Surrogate-model predictions

P6₃/mmc NbSe₂(0001) grown on I4₁/amd YVO₄(100) by ML-r²SCAN+rVV10 (remark: this method failed a lab check: work of separation) => W_sep 0.4 J/m2
Fd-3m LiZn(111) grown on R-3m Sb(0001) by ML-r²SCAN+rVV10 => W_sep 1.1 J/m2
Fm-3m ScSb(100) grown on P-3m1 Ti₂O(01-11) by ML-r²SCAN+rVV10 => W_sep 1.9 J/m2
Fddd TiGe2(111) on P-3m1 Sc2C(01-11) by ML-r²SCAN+rVV10 => W_sep 2.6 J/m2
TiSi-terminated Ti₅Si₃(0001)/Au(001) interface by ML-r²SCAN+rVV10 (remark: this method has passed no lab check, and failed one on pairs that react) => W_sep 2.8 J/m2
RuB₂(210)/Pd(001) interface by ML-r²SCAN+rVV10 (remark: this method has passed no lab check, and failed one on pairs that react) => W_sep 4 J/m2
I4/mcm Cr₅B₃(112) grown on Pnma YCuS₂(100) by ML-r²SCAN+rVV10 (remark: this method failed a lab check: work of separation) => W_sep 2.5 J/m2
Pm-3m YPd₃(111) grown on P6₃/mmc TaS₂(0001) by ML-r²SCAN+rVV10 => W_sep 2.1 J/m2
P6₃/mmc Lu(0001) grown on R-3c Ti₂O₃(0001) by ML-r²SCAN+rVV10 => W_sep 2.8 J/m2
Fm-3m GeTe(110) on I-42m Cu2CdGeTe4(001) by ML-r²SCAN+rVV10 => W_sep 0.4 J/m2
P6₃/mmc Lu(10-11) grown on P4/mcc NbTe₄(100) by ML-r²SCAN+rVV10 => W_sep 2.5 J/m2
C2/c BiO2(001) on Fm-3m CdF2(111) by ML-r²SCAN+rVV10 => W_sep 0.8 J/m2
P2₁/c MoO₂(010) grown on P-1 CaGe₂O₅(010) by ML-r²SCAN+rVV10 (remark: this method failed a lab check: work of separation) => W_sep 1.3 J/m2
I4₁md TaAs(101) grown on Pm-3m MgPd(110) by ML-r²SCAN+rVV10 => W_sep 2.3 J/m2
Pm-3m MgAg(100) grown on I4/mmm Ca₄As₂O(001) by ML-r²SCAN+rVV10 (remark: this method failed a lab check: work of separation) => W_sep 0.9 J/m2
R-3 ZnPtF₆(12-32) grown on P-4m2 InGaSb₂(001) [zincblende (100)] by ML-r²SCAN+rVV10 => W_sep 1 J/m2